These calculated values have been blurred a little, so none is exact.

Method: approximate HSE06; property: migration barrier (in all three dimensions); structure: La migration by the interstitial mechanism in BeO (P63mc, wurtzite, charge +3); value: about 3.12 eV.
The approximate HSE06 prediction for the binding energy (positive if they attract) (Fermi level at the conduction band's bottom) of a pair made of a N atom occupying a C lattice site and a vacant Si site in β-carborundum (remark: v_Si can rearrange into a lower defect) is 2.4 eV.
The binding energy (positive if they attract) (between neutral defects) that approximate HSE06 assigns to a pair made of an Y atom occupying a Sn lattice site and an Y atom occupying a Sn lattice site in α-tin(II) oxide is about 0.70 eV.
The approximate r2SCAN free energy of segregation to grain boundaries for Hf solute in hcp Co at 600 K is -0.6 eV.
If approximate r2SCAN is used for a pair made of a C atom occupying an O lattice site and an Y atom occupying a Hf lattice site in monoclinic HfZrO4 (hafnium zirconate) (No. 7, ordered alloy phase), the resulting lowest energy found relative to the nearest pair (charge -3, 4.17 Å apart) is -0.7 eV.
If approximate r2SCAN is used for a pair made of a F atom occupying an O lattice site and a Sc atom occupying a Hf lattice site in orthorhombic HfO2 (hafnium(IV) oxide) (No. 29), the resulting metastable transition level above valence band (0/-1) is about 4.47 eV.
Estimated upper bound on the migration barrier (in all three dimensions) for C interstitial migration in wurtzite aluminium nitride (No. 186, q=+2) (approximate r2SCAN): about 2.24 eV.
If you need the shift of the band offsets (In0.5Al0.5P less In0.5Ga0.5P) for antimony substituted for phosphorus at the interface of In0.5Al0.5P grown on In0.5Ga0.5P(001) (1.55 x 10^14 cm^-2), approximate r2SCAN gives about -0.01 eV.
In this work, the transition level above valence band (0/-1) for a N atom occupying an O lattice site in quartz (silicon(IV) oxide) (No. 154) at the approximate HSE06 level is about 3.01 eV.
System: Ge on (110) Si with In substitution for either Ge or Si at the interface (1.59 x 10^14 cm^-2); functional: approximate HSE06; segregation energy (from the interior of Si): about -0.42 eV.
Property: transition level above valence band (+1/0); system: a pair made of an Al atom occupying a B lattice site and a B-on-N antisite in h-boron nitride; approximate PBE0 value: about 1.45 eV.
For a pair made of a Cl atom occupying an O lattice site and a Li atom occupying a Ga lattice site in beta-gallium sesquioxide, the transition level above valence band (0/-1) expected from approximate HSE06 is about 1.28 eV.
For a system consisting of B replacing Al or Ga at the interface of Al0.25Ga0.75N grown on GaN(0001) (2.85 x 10^14 cm^-2), the approximate r2SCAN segregation energy (from the interior of Al0.25Ga0.75N) is 0.0 eV.
The partition energy (inside Si0.5Ge0.5 less inside Si) obtained with approximate HSE06 for lead occupying Ge or Si lattice sites at the interface of Si0.5Ge0.5 on (110)-oriented silicon (1.19 x 10^14 cm^-2) (remark: the alloy is an ordered stand-in) is 0.03 eV.
Note that the approximate HSE06 top of the highest hop in which the guest moves for the N–vacancy pair moving on the O sublattice in θ-aluminum(III) oxide (No. 12, q=+1) is about 2.67 eV.
Using approximate r²SCAN+rVV10 with HSE06 band edges, we find that the valence offset (film less substrate) for C2/c Ta2O5(100) on P-3m1 CaCd2Sb2(0001) is about -4.47 eV.
What does approximate HSE06 + SOC give for the electron barrier from the first layer into the second of the In0.3125Ga0.6875As0.375P0.625–Al0.0625Ga0.9375As heterointerface grown on GaAs(001)? about 0.12 eV.
For a system consisting of the S-doped a-Ti0.50Si0.50/Si contact (wide-cell sample 7, dopant on Si site 1 in plane 3, with 4 Si neighbors), the approximate r²SCAN (VASP, unrelaxed) segregation energy from the bulk is about -0.96 eV.
